Surrogate-model predictions

crystal, symmetry, case, functional, migration barrier [eV]
4H-SiC, "P63mc, hexagonal", "interstitial Co (Co_i) diffusion, -1 charge state", ML-r2SCAN, 1.86